Estimated by a model fitted to DFT

Crystal  Symmetry  Case  Functional  Remark  Result
Hf0.5Zr0.5O2 in hafnia's polar orthorhombic form, with Hf and Zr in alternate (001) planes  -  Re_Hf substitutional defect as a nearest neighbour of Se on the O sublattice  ML-predicted HSE06  -  reaction energy gain for Re_Hf(+3) + Se_O(0) → Re_Hf–Se_O(+3) 0.84 eV
cubic diamond (C)  -  first-neighbour pair formed by one O atom in an interstitial position and substitutional Ge on the C site  ML-HSE06  shallow levels aren't counted  transition level above valence band (0/-2) 3.91 eV
zinc-blende InP  F-43m  Nb on the In site paired with P replacing an In atom  ML-HSE06  -  stabilization energy of the pair in Nb_In(+1) + P_In(+2) → Nb_In–P_In(+3) -0.36 eV
3C-SiC  -  mobile interstitial Mo carrying total charge +3  surrogate r2SCAN  -  kinetic barrier to long-range diffusion 2.59 eV
tetragonal SrTiO3  I4/mcm  single Ga atom replacing Sr paired with Zn substituting for Ti at nearest-neighbour distance  ML-HSE06  -  neutral binding energy 2.63 eV
monoclinic HfO2  -  interstitial Mn beside Mg replacing a Hf atom  estimated HSE06  shallow levels aren't counted  E(+1/0) − E_VBM 2.63 eV
CdTe  F-43m  S on Te moving with a neighbouring V_Te in charge state 0, zinc-blende  estimated r2SCAN  -  activation energy for migration 1.59 eV
theta-Al2O3  -  substitutional N on the O sublattice paired with W substituting for Al  ML-estimated HSE06  -  binding energy associated with N_O(-1) + W_Al(-1) → N_O–W_Al(-2) -0.12 eV
α-quartz SiO2  -  V_Si-F_i complex  surrogate HSE06  shallow levels aren't counted  thermodynamic charge transition level (0/-1) from the valence band 2.59 eV
wurtzite AlN  -  Li_Al-V_Al pair  surrogate HSE06  -  charge-conserving binding energy for Li_Al(0) + v_Al(+1) → Li_Al–v_Al(+1) 1.34 eV
rock-salt MgO  -  complex of Ge on the Mg sublattice and B occupying one Mg site at nearest-neighbour separation  surrogate HSE06  shallow levels aren't counted  transition level below conduction band (+1/-1) 1.12 eV
β-Ga2O3  -  K_Ga-Cu_i pair  ML-predicted HSE06  -  binding energy (Fermi level at the host's own trapped hole's level) -0.06 eV